These calculated values have been blurred a little, so none is exact

formula & space group & system & theory & remark & result \\
\hline
ferroelectric orthorhombic HfO$_2$ & - & ($\mathrm{V_{Hf}}$ + $\mathrm{Zr_{Hf}}$) complex & approximate HSE & Zr_Hf–v_Hf(-4) may not be converged; Zr_Hf–v_Hf can rearrange into a lower defect & transition level above valence band (-2/-4) 1.91 eV \\
InGaZnO$_4$ & No. 10 & ($\mathrm{V_{Zn}}$ + $\mathrm{N_{O}}$) complex, ordered mixed crystal & approximate HSE & N_O–v_Zn(+2) can rearrange into a lower defect; the host may rearrange around N_O–v_Zn(+2); the host may rearrange around N_O–v_Zn(+1); N_O–v_Zn can rearrange into a lower defect & transition level above valence band (+2/+1) 2.26 eV \\
Si$_2$N$_2$O & No. 36 & ($\mathrm{P_{Si}}$ + $\mathrm{C_{N}}$) complex & approximate HSE & - & transition level above valence band (0/-2) 5.31 eV \\
ordered Hf$_{0.5}$Zr$_{0.5}$O$_2$ & No. 7 & ($\mathrm{La_{Hf}}$ + $\mathrm{Ga_{Hf}}$) complex, ordered mixed crystal & approximate HSE & the host may rearrange around Ga_Hf–La_Hf(+1); a lower state of Ga_Hf–La_Hf(+1) may be missing; the host may rearrange around Ga_Hf–La_Hf(0) & transition level above valence band (+1/0) 0.57 eV \\
theta-Al$_2$O$_3$ & - & $\mathrm{N_{O}}$ & approximate HSE & - & transition level above valence band (+1/0) 0.99 eV \\
GaN & - & ($\mathrm{Mg_{Ga}}$ + $\mathrm{As_{N}}$) complex & approximate HSE & As_N–Mg_Ga(+3) has rearranged away from the named sites; As_N–Mg_Ga can rearrange into a lower defect & transition level above valence band (+3/0) 0.57 eV \\
beta-Si$_3$N$_4$ & No. 176 & ($\mathrm{V_{N}}$ + $\mathrm{O_{N}}$) complex & approximate HSE & - & transition level above valence band (0/-1) 4.05 eV \\